- CoAl(110)/Pd2Si(11−21) (Fe2P structure): ML-r2SCAN+rVV10 (remark: this method failed a lab check) work of separation 3.32 J/m²
- CuZn(110)/HfC(001) (rock salt structure): ML-r2SCAN+rVV10 (remark: this method failed a lab check) work of separation 2.17 J/m²